Predictions of a model fitted to DFT for possibly hypothetical materials (not simulated directly)

1. SrCa2As2 [P-3m1]: ML-r2SCAN and r2SCAN+rVV10 electronic polarizability 23.3 Å³ per formula unit
2. monoclinic AlGa7N8 [Cm, #8]: ML-DFT (r2SCAN) electronic polarizability 24.7 Å³ per formula unit
3. BaK2O4 [Pbcm]: ML-hybrid DFT (HSE06) electronic polarizability 11.0 Å³ per formula unit
4. tetragonal Ca2TeS [I-42d, #122]: ML-hybrid DFT (HSE06) electronic polarizability 16.5 Å³ per formula unit
5. tetragonal Ba2Sr2Bi2S [I4/mmm, #139]: ML-hybrid DFT (HSE06) electronic polarizability 45.8 Å³ per formula unit
6. tetragonal YGe2TaO8 [I-4m2, #119]: ML-hybrid DFT (HSE06) electronic polarizability 16.6 Å³ per formula unit
7. Y2ZrMoO8 [I-4]: ML-hybrid DFT (HSE06) electronic polarizability 18.2 Å³ per formula unit
8. Ge2MnO4 [I4/mmm]: ML-r2SCAN+U and PBEsol+U electronic polarizability 12.1 Å³ per formula unit